Estimated by a model fitted to DFT

compound, method, remark, W_sep [J m⁻²]
film of MgSiN2 (100) on K2PdCl4 (111), estimated r²SCAN+rVV10, -, 0.61
film of YOF (0001) on Ag3PS4 (010), estimated r²SCAN+rVV10, -, 0.38
film of Pd5B2 (100) on Nb2B3 (010), estimated r²SCAN+rVV10, -, 4.08
film of LaBr3 (10-10) on ZnSe (111)A, estimated r²SCAN+rVV10, -, 0.24
film of VIr3 (111) on YRh2 (111), estimated r²SCAN+rVV10, -, 4.16
film of VH2 (110) on MnPt (001), estimated r²SCAN+rVV10, -, 3.42
film of Cu2SnTe3 (010) on BaF2 (110), estimated r²SCAN+rVV10, this method failed a lab check: work of separation, 0.42
film of Hf3AlN (001) on ZrRh3 (110), estimated r²SCAN+rVV10, -, 4.8
film of fcc Co (100) on SrZn2As2 (10-11), estimated r²SCAN+rVV10, this method failed a lab check: work of separation, 1.89
film of MgAu (110) on TiO2 (101) [P42/mnm], estimated r²SCAN+rVV10, this method failed a lab check: work of separation, 1.59
film of Ni2Ge (001) on Mn2Au (001), estimated r²SCAN+rVV10, -, 3.62
film of MoP2 (111) on ZnSb (001), estimated r²SCAN+rVV10, this method failed a lab check: work of separation, 1.25
film of IrGe4 (10-11) on BaPd (010), estimated r²SCAN+rVV10, -, 1.77
film of cubic CuI (111)B on RuGa2 (001), estimated r²SCAN+rVV10, -, 0.72
P6322 Ni3N(10-11) on P63/mmc Zr(0001), estimated r²SCAN+rVV10, -, 4.75
film of BaAg5 (0001) on FeNi3 (111), estimated r²SCAN+rVV10, -, 2.55